Estimated by a model fitted to DFT

Compound & Functional & Separation work [J/m^2] \\
\hline
CaP (10$\bar{1}$0) (P$\bar{6}$2m)/MnF$_2$ (101) (P4$_2$/mnm) interface & ML-r2SCAN+rVV10 & 1.46 \\